Al12Ni7Sr2 in P-6, no. 174 by ML-r2SCAN meta-GGA → absorption of a small sphere in water (400 to 700 nm) 15.2 μm²/μm³
In4MnCdTe8 in P-4, no. 81 by ML-r2SCAN shifted to the HSE06 gap → onset of direct absorption at 10 per μm 2.40 eV
RuNdSi4 in Pbam, no. 55 by ML-r2SCAN meta-GGA → elastic constant (C12) 80 GPa
CuCS2 in R-3 by ML-r2SCAN meta-GGA → mean phonon frequency 349 cm-1
Ag4MgAs2 in P42/mnm, no. 136 by ML-r2SCAN meta-GGA → elastic constant (C33) 109 GPa
MoSi2 (101) (molybdenum disilicide structure)–Mo (110) interface by ML-r2SCAN+rVV10 → spacing 1.91 Å
Al6PdY2 in I4/mmm, no. 139 by ML-r2SCAN meta-GGA → hydrostatic bulk modulus 91 GPa
Mn3Al6Te2Pt in I-4m2, no. 119 by ML-r2SCAN meta-GGA → resistivity times mean free path 41.2 ×10⁻¹⁶ Ω m²